Estimates for ideal, clean interfaces

Q: What does surrogate r2SCAN+rVV10 give for the cubic V₃Sn (100)/monoclinic scandium tantalate (110) interface (remark: this method failed a lab check: work of separation)?
A: The interfacial work of separation is 1.91 J m-2.

Q: What does surrogate r2SCAN+rVV10 give for the cubic cadmium selenide (110)/monoclinic bismuth diselenide (100) interface?
A: The interfacial work of separation is 0.73 J m-2.

Task: estimate the surrogate r2SCAN+rVV10 result for the orthorhombic zirconium pentatelluride (010)/cubic thallium hexachloroplatinate (111) interface (remark: this method failed a lab check: work of separation).
Answer: interfacial work of separation 0.2 J m-2

Q: What does surrogate r2SCAN+rVV10 give for aluminum (111)/Ti-terminated Mn5Si3-structured pentatitanium trisilicide (101̄1) (remark: this method has passed no lab check, and failed one on pairs that react)?
A: The interfacial work of separation is 2.97 J m-2.

Task: estimate the surrogate r2SCAN+rVV10 result for the rhombohedral Zr₃O (101̄1)/defect chalcopyrite zinc aluminum selenide (100) interface (remark: this method failed a lab check: work of separation).
Answer: interfacial work of separation 1.77 J m-2

Q: What does surrogate r2SCAN+rVV10 give for the monoclinic Ir₄Si₅ (101̄)/hexagonal AuSn (101̄1) interface?
A: The interfacial work of separation is 2.03 J m-2.

Q: What does surrogate r2SCAN+rVV10 give for P42/mnm RuO2(100) on I-43m Pd16S7(110)?
A: The interfacial work of separation is 1.81 J m-2.

Task: estimate the surrogate r2SCAN+rVV10 result for P63/mmc Ti3AlC2(0001) on Pm-3m VRh3(100).
Answer: interfacial work of separation 5.34 J m-2

Task: estimate the surrogate r2SCAN+rVV10 result for C2/m Hf2Te(001) on P4/mmm TaRu(101).
Answer: interfacial work of separation 2.35 J m-2

Q: What does surrogate r2SCAN+rVV10 give for the cubic erbium antimonide (100)/tetragonal trinickel phosphide (110) interface?
A: The interfacial work of separation is 1.85 J m-2.

Q: What does surrogate r2SCAN+rVV10 give for the cubic niobium carbide (100)/orthorhombic potassium peroxide (110) interface (remark: this method failed a lab check: work of separation)?
A: The interfacial work of separation is 0.77 J m-2.

Task: estimate the surrogate r2SCAN+rVV10 result for the rhombohedral Bi₄Se₃ (0001)/zinc-blende zinc telluride (110) interface (remark: this method failed a lab check: work of separation).
Answer: interfacial work of separation 0.26 J m-2

Q: What does surrogate r2SCAN+rVV10 give for the fcc palladium (100)/orthorhombic beryllium silicon nitride (100) interface (remark: this method failed a lab check: work of separation)?
A: The interfacial work of separation is 2.77 J m-2.

Task: estimate the surrogate r2SCAN+rVV10 result for the AlB2-type ytterbium disilicide (112̄0)/rock-salt lithium hydride (100) interface (remark: this method failed a lab check: work of separation).
Answer: interfacial work of separation 0.58 J m-2

Task: estimate the surrogate r2SCAN+rVV10 result for the cubic niobium carbide (100)/monoclinic arsenic triselenide (010) interface (remark: this method failed a lab check: work of separation).
Answer: interfacial work of separation 0.52 J m-2

Task: estimate the surrogate r2SCAN+rVV10 result for P63/mmc TaS2(0001) on P6222 TaGe2(10-10).
Answer: interfacial work of separation 1.67 J m-2

Task: estimate the surrogate r2SCAN+rVV10 result for Cmcm HfGe2(021) on Cmcm Pd3S(001).
Answer: interfacial work of separation 2.74 J m-2

Task: estimate the surrogate r2SCAN+rVV10 result for P6/mmm HfB2(10-11) on I4/mcm Hf2Si(001).
Answer: interfacial work of separation 4.69 J m-2

Q: What does surrogate r2SCAN+rVV10 give for titanium aluminide (101)/tantalum nitride (101̄0) (tungsten carbide type) (remark: this method has passed no lab check, and failed one on pairs that react)?
A: The interfacial work of separation is 3.05 J m-2.

Task: estimate the surrogate r2SCAN+rVV10 result for the trigonal hafnium disulfide (0001)/orthorhombic Li₂PdO₂ (001) interface.
Answer: interfacial work of separation 0.44 J m-2

Q: What does surrogate r2SCAN+rVV10 give for the cubic titanium carbide (100)/orthorhombic calcium scandate (001) interface (remark: this method failed a lab check: work of separation)?
A: The interfacial work of separation is 1.56 J m-2.

Q: What does surrogate r2SCAN+rVV10 give for I4/mcm CuAl2(101) on Fm-3m PbTe(111) (remark: this method failed a lab check: work of separation)?
A: The interfacial work of separation is 0.74 J m-2.

Q: What does surrogate r2SCAN+rVV10 give for the tetragonal digallium pentatelluride (121)/monoclinic Ba₂ZnO₃ (001) interface?
A: The interfacial work of separation is 1.16 J m-2.

Task: estimate the surrogate r2SCAN+rVV10 result for sodium (110)/β-YF3-structured yttrium fluoride (001) (remark: this method failed a lab check: a work of adhesion's change between two substrates).
Answer: interfacial work of separation 0.66 J m-2

Q: What does surrogate r2SCAN+rVV10 give for F-43m NiMnSb(110) on Fm-3m RbH(110) (remark: this method failed a lab check: work of separation)?
A: The interfacial work of separation is 1.11 J m-2.

Q: What does surrogate r2SCAN+rVV10 give for the hexagonal Hf₃Al₃C₅ (0001)/cubic gallium arsenide (100) interface (remark: this method failed a lab check: work of separation)?
A: The interfacial work of separation is 2.22 J m-2.

Task: estimate the surrogate r2SCAN+rVV10 result for Im-3m Na(100) on P6/mmm LaGa2(10-12).
Answer: interfacial work of separation 1.2 J m-2

Q: What does surrogate r2SCAN+rVV10 give for the cubic tantalum nitride (100)/tetragonal Ca₄Sb₂O (001) interface (remark: this method failed a lab check: work of separation)?
A: The interfacial work of separation is 0.96 J m-2.

Q: What does surrogate r2SCAN+rVV10 give for gallium (010)/rock salt-structured potassium bromide (110) (remark: this method failed a lab check: a work of adhesion's change between two substrates)?
A: The interfacial work of separation is 0.4 J m-2.

Task: estimate the surrogate r2SCAN+rVV10 result for the hexagonal technetium (101̄1)/hexagonal silver cobalt oxide (0001) interface (remark: this method failed a lab check: work of separation).
Answer: interfacial work of separation 3.04 J m-2

Q: What does surrogate r2SCAN+rVV10 give for the tetragonal trinickel phosphide (100)/orthorhombic V₃B₄ (001) interface?
A: The interfacial work of separation is 5.07 J m-2.

Task: estimate the surrogate r2SCAN+rVV10 result for the orthorhombic chrome carbide (100)/hexagonal SrAg₅ (101̄0) interface.
Answer: interfacial work of separation 2.31 J m-2